Surrogate-model predictions

A S–Be defect pair (SC–BeC) in 4H-carborundum was studied in ML-HSE06 (remark: shallow levels aren't counted), where its transition level above valence band (+2/+1) equals 0.2 eV.